A fitted model's guesses for real and hypothetical materials:

[ML-r2SCAN+rVV10 with HSE06 band edges] Ru(11-20)–monolayer GeSe interface (remark: this method failed a lab check): electron Schottky barrier = 0.86 eV
[ML-r2SCAN+rVV10 with HSE06 band edges] monolayer α-In2Se3 (octahedral In down) on WSi2(110) (remark: this method failed a lab check): electron Schottky barrier = -0.48 eV
[ML-r2SCAN+rVV10 with HSE06 band edges] TiSe2–monolayer MoSSe (Se side down) interface (remark: this method failed a lab check): electron Schottky barrier = 1.67 eV
[ML-r2SCAN+rVV10 with HSE06 band edges] monolayer TiS3 on Cr(110) (remark: this method failed a lab check): electron Schottky barrier = -0.05 eV
[ML-r2SCAN+rVV10 with HSE06 band edges] Nb(100)–monolayer MoSSe (S side down) interface (remark: this method failed a lab check): electron Schottky barrier = 0.85 eV
[ML-r2SCAN+rVV10 with HSE06 band edges] monolayer BiOI on Ti3C2Cl2 (remark: this method failed a lab check): electron Schottky barrier = -0.11 eV
[ML-r2SCAN+rVV10 with HSE06 band edges] TiN(110)–monolayer SnS interface (remark: this method failed a lab check): electron Schottky barrier = 1.05 eV
[ML-r2SCAN+rVV10 with HSE06 band edges] monolayer TiS3 on ZrSiS (remark: this method failed a lab check): electron Schottky barrier = 0.33 eV
[ML-r2SCAN+rVV10 with HSE06 band edges] Rh(110)–monolayer SnS interface (remark: this method failed a lab check): electron Schottky barrier = 0.74 eV
[ML-r2SCAN+rVV10 with HSE06 band edges] As(01-12)–monolayer GaS interface (remark: this method failed a lab check): electron Schottky barrier = 0.88 eV
[ML-r2SCAN+rVV10 with HSE06 band edges] Ni(100)–monolayer BiOBr interface (remark: this method failed a lab check): electron Schottky barrier = -0.50 eV
[ML-r2SCAN+rVV10 with HSE06 band edges] Nb2CS2–monolayer PtTe2 interface (remark: this method failed a lab check): electron Schottky barrier = 1.02 eV